Predictions of a model fitted to DFT for real and hypothetical materials:

Sr3P2O8(0001) on top of YScO3(001), coincidence cell 3 by ML-r2SCAN+rVV10 (remark: this method failed a lab check) => work of separation 0.94 J/m2
PrMg(111) on top of CdCN2(01-12) by ML-r2SCAN+rVV10 (remark: this method failed a lab check) => work of separation 1.91 J/m2
P63/mmc Zr(10-11) on C2/c Lu2SiO5(20-1) by ML-r2SCAN+rVV10 (remark: this method failed a lab check) => work of separation 1.90 J/m2
Pd(111) on top of ScAs(100) by ML-r2SCAN+rVV10 (remark: this method failed a lab check) => work of separation 2.78 J/m2
Pnma Li3PO4(100) on Cmcm SnSe(010) by ML-r2SCAN+rVV10 (remark: this method failed a lab check) => work of separation 0.35 J/m2
Nb3Si2(100) on top of YMg(100) by ML-r2SCAN+rVV10 (remark: this method failed a lab check) => work of separation 3.00 J/m2
Re(10-10) on top of CaS(100), coincidence cell 2 by ML-r2SCAN+rVV10 (remark: this method failed a lab check) => work of separation 1.42 J/m2
NaBr(100) on top of SrRuO3(010) by ML-r2SCAN+rVV10 (remark: this method failed a lab check) => work of separation 1.12 J/m2
BaTiF6(10-10) on top of AlN(10-10) by ML-r2SCAN+rVV10 (remark: this method failed a lab check) => work of separation 1.13 J/m2
Sn(101) on top of InAs(100) by ML-r2SCAN+rVV10 (remark: this method failed a lab check) => work of separation 1.13 J/m2
Sr2NBr(0001) on top of PdTe2(0001) by ML-r2SCAN+rVV10 (remark: this method failed a lab check) => work of separation 0.28 J/m2
Ti5Te4(110) on top of V2AlC(10-10) by ML-r2SCAN+rVV10 (remark: this method failed a lab check) => work of separation 1.12 J/m2